Estimated by a model fitted to DFT

| crystal | symmetry | system | functional | remark | result |
|---|---|---|---|---|---|
| monoclinic HfO2 | P21/c | Re on the Hf site next to an extra, interstitial O atom | estimated HSE06 | shallow levels aren't counted | transition level above valence band (+1/0) 2.31 eV |
| α-quartz SiO2 | P3221 | P atom occupying a Si site next to an extra, interstitial C atom | surrogate HSE06 | shallow levels aren't counted | thermodynamic 0/-1 level above the valence band 4.57 eV |